Properties predicted by machine learning for materials that may not exist (not first-principles results)

According to ML-r2SCAN, InCrO4Cl (space group C2/m) has an estimated minimum direct energy gap of 2.4 eV.
According to ML-HSE06, calcium manganese sulfide (Ca3MnS5) (space group I4/mcm) has an estimated minimum direct energy gap of 0.9 eV.
At the ML-r2SCAN+rVV10 level, rubidium vanadium indium bromide (Rb5VInBr12) (space group R-3c) shows an estimated minimum direct energy gap of 0.6 eV.
According to ML-HSE06, Gd8Cr3PH24Se32 (space group P21/c) has an estimated minimum direct energy gap of 1.9 eV.
According to ML-HSE06, silver mercury cobalt oxide (Ag3Hg2Co3O8) (space group P-4) has an estimated minimum direct energy gap of 1.6 eV.
At the ML-HSE06 level, BaIn2Ag6Pt3F26 (space group Pmc21) shows an estimated minimum direct energy gap of 3.0 eV.
At the ML-HSE06 level, Li3In7Si4O22 (space group Amm2) shows an estimated minimum direct energy gap of 3.8 eV.
At the ML-r2SCAN level, Ac2HPO2 (space group Imm2) shows an estimated minimum direct energy gap of 1.5 eV.
At the ML-HSE06 level, Ba2HF3 (space group Pn-3m) shows an estimated minimum direct energy gap of 5.7 eV.
At the ML-r2SCAN level, AgBTe2 (space group I-42d) shows an estimated minimum direct energy gap of 1.5 eV.
At the ML-r2SCAN+rVV10 level, CuAu2PS4 (space group I222) shows an estimated minimum direct energy gap of 1.5 eV.
At the ML-HSE06 level, RaGaIO6 (space group P312) shows an estimated minimum direct energy gap of 4.4 eV.
At the ML-r2SCAN level, Ba2CuSi2O7 (space group P21) shows an estimated minimum direct energy gap of 1.3 eV.
According to ML-HSE06, Ba3PtZrSe2S4 (space group Cc) has an estimated minimum direct energy gap of 2.4 eV.
At the ML-HSE06 level, Cs3ScSb2O6 (space group P-3m1) shows an estimated minimum direct energy gap of 3.9 eV.
At the ML-HSE06 level, NaNpCl6 (space group R-3) shows an estimated minimum direct energy gap of 2.5 eV.
According to ML-r2SCAN, K5Ge2F13 (space group C2/m) has an estimated minimum direct energy gap of 6.8 eV.
At the ML-HSE06 level, SbC2F5 (space group Immm) shows an estimated minimum direct energy gap of 4.7 eV.
At the ML-r2SCAN+U level, rubidium silver niobium oxide (Rb2AgNb3O12) (space group P-1) shows an estimated minimum direct energy gap of 1.4 eV.
According to ML-HSE06, sodium barium oxide (Na2Ba3O4) (space group R-3m) has an estimated minimum direct energy gap of 4.0 eV.
At the ML-HSE06 level, K2Ga2O(PO4)2 (space group P-1) shows an estimated minimum direct energy gap of 6.1 eV.
According to ML-r2SCAN+U, YFeZr(P2O7)2 (space group P1) has an estimated minimum direct energy gap of 2.6 eV.
At the ML-HSE06 level, SrNb2O3(AsO4)2 (space group R-3c) shows an estimated minimum direct energy gap of 4.0 eV.
At the ML-r2SCAN+rVV10 level, La3AlP4 (space group P21/m) shows an estimated minimum direct energy gap of 0.4 eV.
At the ML-HSE06 level, C10H24N2NiSe6 (space group C2) shows an estimated minimum direct energy gap of 2.0 eV.
According to ML-HSE06, Li3Fe3OF7 (space group Cc) has an estimated minimum direct energy gap of 3.2 eV.
According to ML-r2SCAN, ScAlIn3Ga3N8 (space group P-1) has an estimated minimum direct energy gap of 1.6 eV.
At the ML-r2SCAN level, barium mercury fluoride (BaHg2F8) (space group I422) shows an estimated minimum direct energy gap of 1.0 eV.
According to ML-HSE06, Cu3TaV7SiO24 (space group P1) has an estimated minimum direct energy gap of 1.3 eV.
At the ML-HSE06 level, barium manganese vanadium oxide (Ba7Mn2V2O16) (space group Fm-3m) shows an estimated minimum direct energy gap of 3.1 eV.
According to ML-HSE06, lithium hafnium sulfide (Li2HfS3) (space group R-3) has an estimated minimum direct energy gap of 3.1 eV.
According to ML-HSE06, CsAs(CO3)2 (space group Pmc21) has an estimated minimum direct energy gap of 5.9 eV.